Estimates for ideal, clean interfaces

ML-estimated r2SCAN+rVV10 gives Al(001) on Hf-ended SrHfO3(101) (orthorhombic perovskite structure) (remark: this method failed a lab check: a work of adhesion's change between two substrates) a work of separation (WoS) of 1.48 J m⁻².
ML-estimated r2SCAN+rVV10 gives the TiB2 (10-11)/MgF2 (101) interface (remark: this method failed a lab check: work of separation) a work of interfacial separation of 0.95 J m⁻².
ML-estimated r2SCAN+rVV10 predicts that the InTe (100)/ZrIr3 (100) interface has a work of interfacial separation of 2.59 J m⁻².
ML-estimated r2SCAN+rVV10 gives the TiSi2 (010) [Cmcm]/K (100) interface a work of interfacial separation of 1 J m⁻².
ML-estimated r2SCAN+rVV10 gives the LaCu2 (0001)/SrTa2O6 (101) interface (remark: this method failed a lab check: work of separation) a work of interfacial separation of 1.01 J m⁻².
ML-estimated r2SCAN+rVV10 predicts that the Rh (110)/PbSe (110) interface (remark: this method failed a lab check: work of separation) has a work of interfacial separation of 2.03 J m⁻².
ML-estimated r2SCAN+rVV10 gives the TaO2 (100)/TbAs (100) interface a work of interfacial separation of 0.91 J m⁻².
ML-estimated r2SCAN+rVV10 gives the ScB2 (11-20)/tetragonal ZrO2 (001) interface (remark: this method failed a lab check: work of separation) a work of interfacial separation of 1.94 J m⁻².
ML-estimated r2SCAN+rVV10 gives the Gd3BiO3 (20-1)/RbErO2 (0001) interface a work of interfacial separation of 0.54 J m⁻².
ML-estimated r2SCAN+rVV10 gives the LaB6 (111)/Ba2ZrO4 (001) interface (remark: this method failed a lab check: work of separation) a work of interfacial separation of 0.79 J m⁻².
ML-estimated r2SCAN+rVV10 gives the Dy (10-11)/WS2 (0001) interface (remark: this method failed a lab check: work of separation) a work of interfacial separation of 1.46 J m⁻².
ML-estimated r2SCAN+rVV10 predicts that the Rh (110)/LaInO3 (110) interface (remark: this method failed a lab check: work of separation) has a work of interfacial separation of 1.95 J m⁻².
ML-estimated r2SCAN+rVV10 predicts that the K (110)–ScN (001) (rock salt type) interface (remark: this method failed its lab check) has a work of separation (WoS) of 0.44 J m⁻².
ML-estimated r2SCAN+rVV10 gives the LaGa2 (10-11)/TbAs (100) interface a work of interfacial separation of 1.34 J m⁻².
ML-estimated r2SCAN+rVV10 gives the PtIn2 (111)/Be (0001) interface a work of interfacial separation of 1.67 J m⁻².
ML-estimated r2SCAN+rVV10 gives the rhombohedral Ga2O3 (0001)/KBiS2 (10-14) interface a work of interfacial separation of 1.05 J m⁻².
ML-estimated r2SCAN+rVV10 predicts that the Cr2AlC (0001)/SrSn (010) interface has a work of interfacial separation of 1.82 J m⁻².
ML-estimated r2SCAN+rVV10 gives the TiSb2 (101)/Na2S (110) interface (remark: this method failed a lab check: work of separation) a work of interfacial separation of 0.73 J m⁻².
ML-estimated r2SCAN+rVV10 gives the VTc (110)/TiB2 (10-12) interface a work of interfacial separation of 5.05 J m⁻².
ML-estimated r2SCAN+rVV10 predicts that Cu(001) on OsB2(210) (ruthenium diboride structure) (remark: this method has passed no lab check, and failed one on pairs that react) has a work of separation (WoS) of 3.18 J m⁻².
ML-estimated r2SCAN+rVV10 gives the V3Sb (110)/V3Ge (100) interface a work of interfacial separation of 5.31 J m⁻².
ML-estimated r2SCAN+rVV10 predicts that the YGe3 (021)/MgMoN2 (10-12) interface (remark: this method failed a lab check: work of separation) has a work of interfacial separation of 1.78 J m⁻².
ML-estimated r2SCAN+rVV10 predicts that the HfMo2 (111)/SiC2N4 (111) interface (remark: this method failed a lab check: work of separation) has a work of interfacial separation of 2.29 J m⁻².
ML-estimated r2SCAN+rVV10 gives P6/mmm VB2(10-11) on P6/mmm TaB2(0001) a work of interfacial separation of 4.91 J m⁻².
ML-estimated r2SCAN+rVV10 gives P63/mmc Ti(0001) on P6322 Ni3N(0001) a work of interfacial separation of 6.21 J m⁻².
ML-estimated r2SCAN+rVV10 predicts that the Pb (100)/bcc W (100) interface has a work of interfacial separation of 2.78 J m⁻².
ML-estimated r2SCAN+rVV10 predicts that the HfIr3 (100)/BaSnF6 (01-12) interface (remark: this method failed a lab check: work of separation) has a work of interfacial separation of 1.84 J m⁻².
ML-estimated r2SCAN+rVV10 gives the Cd (0001)/As (0001) interface a work of interfacial separation of 0.56 J m⁻².
ML-estimated r2SCAN+rVV10 predicts that the PtSb (10-10)/Zr3Te (110) interface has a work of interfacial separation of 3.43 J m⁻².
ML-estimated r2SCAN+rVV10 predicts that Cmcm TiSi2(001) on P4/mmm NbIr(110) has a work of interfacial separation of 4.25 J m⁻².
ML-estimated r2SCAN+rVV10 gives the TiAl (101)–B-terminated MoB2 (0001) (rhombohedral MoB2 type) interface (remark: this method has passed no lab check, and failed one on pairs that react) a work of separation (WoS) of 4.57 J m⁻².
ML-estimated r2SCAN+rVV10 gives Pbcn W2C(010) on Imm2 SrSi6N8(010) (remark: this method failed a lab check: work of separation) a work of interfacial separation of 2.98 J m⁻².